Output of a DFT surrogate for possibly hypothetical materials (not first-principles results):

ML-r2SCAN+rVV10 run on amorphous Li₂O-BaO-Al₂O₃ (41.2 mol% Li₂O and 5.9 mol% Al₂O₃, balance BaO) (remark: a learned potential made the glass) finished: material density = 4.41 g/cc
ML-r2SCAN+rVV10 run on amorphous SnO₂-Ga₂O₃-ZnO (26.2 mol% ZnO and 19 mol% Ga₂O₃, balance SnO₂) (remark: a learned potential made the glass) finished: material density = 6.08 g/cc
ML-r2SCAN+rVV10 run on amorphous MgO/Al₂O₃-doped HfO₂ (15.5 mol% MgO and 3.6 mol% Al₂O₃) (remark: a learned potential made the glass) finished: material density = 8.53 g/cc
ML-r2SCAN+rVV10 run on amorphous Ta₀.₉₇Sn₀.₀₃O₂.₃N₀.₁₂ (remark: a learned potential made the glass) finished: material density = 7.65 g/cc
ML-r2SCAN+rVV10 run on amorphous Hf₀.₇₅Zr₀.₂₅ON₀.₆₇ (remark: a learned potential made the glass) finished: material density = 8.90 g/cc
ML-r2SCAN+rVV10 run on amorphous Ge76Mg17Y7 oxide (remark: a learned potential made the glass) finished: material density = 4.17 g/cc
ML-DFT-r2SCAN run on amorphous Zr51N12Pd27Ti10 (remark: a learned potential made the glass) finished: material density = 7.56 g/cc
ML-DFT-r2SCAN run on amorphous W₇₁Zr₁₇Mg₁₂ (remark: a learned potential made the glass) finished: material density = 13.90 g/cc